Estimated by a model fitted to DFT

hexagonal Zr<sub>2</sub>InN(0001)/tetragonal MoSi<sub>2</sub>(001) interface by ML-estimated r2SCAN+rVV10 => work of separation per unit area 4.4 J m⁻²
orthorhombic Ag<sub>2</sub>GeO<sub>3</sub>(001)/cubic BaS(100) interface by ML-estimated r2SCAN+rVV10 => work of separation per unit area 1.22 J m⁻²
hexagonal MoC(11-20)/cubic SrZrO<sub>3</sub>(100) interface by ML-estimated r2SCAN+rVV10 (remark: this method failed a lab check: work of separation) => work of separation per unit area 1.77 J m⁻²
cubic TiW(100) [bcc (100)]/tetragonal MgF<sub>2</sub>(110) interface by ML-estimated r2SCAN+rVV10 (remark: this method failed a lab check: work of separation) => work of separation per unit area 0.97 J m⁻²
Fm-3m HoAs(100) on Fm-3m PmPo(100) by ML-estimated r2SCAN+rVV10 => work of separation per unit area 0.99 J m⁻²
Pnma GaO2H(100) on Pnma Sr3GeO(100) by ML-estimated r2SCAN+rVV10 => work of separation per unit area 0.94 J m⁻²
tetragonal CoPt(001)/orthorhombic Cs<sub>2</sub>S(101) interface by ML-estimated r2SCAN+rVV10 (remark: this method failed a lab check: work of separation) => work of separation per unit area 0.57 J m⁻²
orthorhombic ZrGeTe<sub>4</sub>(010)/tetragonal MgGeP<sub>2</sub>(100) interface by ML-estimated r2SCAN+rVV10 => work of separation per unit area 0.43 J m⁻²
cubic Mo<sub>3</sub>Si(110)/cubic Co<sub>2</sub>MnSi(110) interface by ML-estimated r2SCAN+rVV10 => work of separation per unit area 4.42 J m⁻²
Im-3m Ta(110) on Cmcm YGe3(001) by ML-estimated r2SCAN+rVV10 => work of separation per unit area 3.28 J m⁻²
I-42d CuInS2(101) on P-4m2 InGaP2(100) [zincblende (110)] by ML-estimated r2SCAN+rVV10 => work of separation per unit area 0.84 J m⁻²
TiSi<sub>2</sub>(111) (Fddd)/cubic Co(100) interface by ML-estimated r2SCAN+rVV10 => work of separation per unit area 4.27 J m⁻²
interface between Be(0001) and IrO<sub>2</sub>(110) by ML-estimated r2SCAN+rVV10 (remark: this method has passed no lab check, and failed one on pairs that react) => interface separation energy 3.62 J m⁻²
P63/mmc Cr2AlC(0001) on Pm-3m RuAl(110) by ML-estimated r2SCAN+rVV10 => work of separation per unit area 5.58 J m⁻²
cubic ScRh<sub>3</sub>(111)/cubic ScAl<sub>3</sub>(100) interface by ML-estimated r2SCAN+rVV10 => work of separation per unit area 4.3 J m⁻²
Pm-3m MgAg(110) on Pm-3m SrHg(100) by ML-estimated r2SCAN+rVV10 => work of separation per unit area 1.55 J m⁻²